Approximate values from a learned model (not simulated directly):

* interface of In<sub>0.25</sub>Al<sub>0.625</sub>Ga<sub>0.125</sub>As<sub>0.0625</sub>Sb<sub>0.9375</sub> with In<sub>0.25</sub>Al<sub>0.25</sub>Ga<sub>0.5</sub>As<sub>0.25</sub>Sb<sub>0.75</sub> grown on InAs(001): ML-HSE06 with spin–orbit coupling (remark: this method failed a lab check) valence band step from In<sub>0.25</sub>Al<sub>0.25</sub>Ga<sub>0.5</sub>As<sub>0.25</sub>Sb<sub>0.75</sub> to In<sub>0.25</sub>Al<sub>0.625</sub>Ga<sub>0.125</sub>As<sub>0.0625</sub>Sb<sub>0.9375</sub> 0.0 eV
* AlCd<sub>2</sub>AgS<sub>4</sub> in I-42m, point defect Co<sub>Cd</sub>: ML-HSE06 (remark: further charges may be stable) trap level E<sub>t</sub> − E<sub>v</sub> (+/0) 0.0 eV
* In<sub>5</sub>LiS<sub>8</sub> in P-42m: ML-r2SCAN+rVV10 ΔE<sub>f</sub> -0.8 eV atom⁻¹
* Zn<sub>2</sub>Ge<sub>5</sub>N<sub>8</sub> in Pmn2<sub>1</sub>: ML-HSE06 ε<sub>∞</sub> 5.0
* CeWO<sub>5</sub> in C2/c: ML-r2SCAN m<sub>e</sub>* 25 m₀
* interface of In<sub>0.25</sub>Ga<sub>0.75</sub>Sb with In<sub>0.9375</sub>Ga<sub>0.0625</sub>As grown on In<sub>0.125</sub>Al<sub>0.875</sub>Sb(001): ML-HSE06 with spin–orbit coupling (remark: this method failed a lab check) conduction band step from In<sub>0.25</sub>Ga<sub>0.75</sub>Sb to In<sub>0.9375</sub>Ga<sub>0.0625</sub>As -0.7 eV
* CoMgGe<sub>2</sub>O<sub>6</sub> in C2/c: ML-r2SCAN+U and HSE06 ε<sub>∞</sub> 3.4
* NbTiAgO<sub>5</sub> in C2/m, temperature: 300: ML-r2SCAN r2SCAN-BTE orientationally averaged lattice thermal conductivity at 300 K in the isotopically pure limit 1.7 W/(m K)
* PdCrTiHfS<sub>2</sub>O<sub>15</sub> in I-4: ML-HSEsol predicted VBM–CBM gap 2.5 eV
* amorphous Si95Ti5 oxynitride with 20% N: ML-HSE06 (remark: a learned potential made the glass) predicted band gap E<sub>g</sub> including band-tail states 3.6 eV
* MoHfN<sub>2</sub> in R-3m, (0001) surface plane: ML-r2SCAN surface energy 1.4 J/m²
* AgTaF<sub>6</sub>(110) on a TiO<sub>2</sub>(101) (I4<sub>1</sub>/amd) substrate: ML-r2SCAN+rVV10 (remark: this method failed a lab check) work of separation (WoS) 0.8 J/m²
* YOF(0001) with a Tl(0001) overlayer: ML-r2SCAN+rVV10 with HSE06 band edges barrier height Φ<sub>Bn</sub> 2.4 eV
* MgS0.4375Se0.4375Te0.125/In0.6875Ga0.3125P on In0.8125Al0.1875P(110): ML-HSE06 with spin–orbit coupling (remark: this method failed a lab check) valence band step from In<sub>0.6875</sub>Ga<sub>0.3125</sub>P to MgS<sub>0.4375</sub>Se<sub>0.4375</sub>Te<sub>0.125</sub> -1.1 eV
* BiLa<sub>3</sub>O<sub>6</sub> in P2<sub>1</sub>/c, (010) surface plane: ML-r2SCAN ionization potential 4.8 eV
* bilayer NbS<sub>2</sub>Br<sub>2</sub>: ML-r2SCAN+rVV10 (remark: this method failed a lab check) reversible work of separation per unit interface area 0.22 J/m²